Surrogate-model predictions

ML-estimated HSE06 predicts that the Be_Hf-Nb_Hf complex in monoclinic HfO2 (space group P21/c) (remark: shallow levels aren't counted) has a -1/-2 thermodynamic level (from VBM) of 4.31 eV.